Rough figures, taken from calculations and perturbed at random

| Crystal | Space group | Case | Theory | Remark | Result |
|---|---|---|---|---|---|
| monoclinic hafnium(IV) oxide | - | Ca_Hf-Si_Hf complex | approximate hybrid DFT (HSE06) | the host may rearrange around Ca_Hf–Si_Hf(+1); a lower state of Ca_Hf–Si_Hf(+1) may be missing; the host may rearrange around Ca_Hf–Si_Hf(0) | transition level ε(+/0) measured from the VBM 0.16 eV |
| diamond cubic elemental silicon | - | C_i-O_i complex | approximate hybrid DFT (HSE06) | - | binding energy (n-type limit, EF = Ec, positive if bound) 1.48 eV |
| 2H-aluminium nitride | - | Be_Al-Zn_Al complex | approximate hybrid DFT (HSE06) | - | binding energy (neutral defects, positive if bound) -0.6 eV |
| sphalerite-type cadmium(II) telluride | - | Na_Cd-Na_Cd complex | approximate hybrid DFT (HSE06) | a lower state of Na_Cd–Na_Cd(0) may be missing | binding energy (p-type limit, EF = Ev, positive if bound) 0.77 eV |
| α-aluminum(III) oxide | - | Si_Al-V_O complex | approximate hybrid DFT (HSE06) | Si_Al–v_O can rearrange into a lower defect | binding energy (Si_Al⁺ + V_O²⁺ -> (Si_Al–V_O)³⁺, positive if bound) -0.54 eV |
| monoclinic hafnium zirconate | #7 | Al_Hf-Si_Hf complex, alloy in an ordered configuration | approximate hybrid DFT (HSE06) | some electrons of Al_Hf–Si_Hf(-3) may be the host's own; some electrons of Si_Hf(-2) may be the host's own | binding energy (n-type limit, EF = Ec, positive if bound) 0.65 eV |
| monoclinic zirconium(IV) oxide | #14 | La hopping between interstitial positions, q=+3 | approximate hybrid DFT (HSE06) | - | Em along [1 -1 0] 2.42 eV |
| hexagonal lanthanum sesquioxide | #164 | Mn hopping between interstitial positions, q=+3, unpaired electrons: 4 | approximate hybrid DFT (HSE06) | The lowest form's or the saddle's largest moves, in the smaller cell and then in HSE06, add up to over 0.8 Å, so HSE06's value is less sure | migration energy in the (0 0 1) plane 1.66 eV |